Estimated by a model fitted to DFT

4H-SiC, Pt_C-O_i complex by ML-predicted HSE06 → binding energy at E_F = mid-gap 1.5 eV
corundum (Al2O3), single Be atom replacing Al adjacent to the Fe_Al substitutional defect by surrogate HSE06 → binding energy of the neutral pair 0.75 eV
monoclinic HfO2, one Be atom in place of a host Hf atom paired with the O-on-Hf substitution at nearest-neighbour distance by ML-HSE06 (remark: shallow levels aren't counted) → -3/-4 charge-state transition energy above the VBM 3.8 eV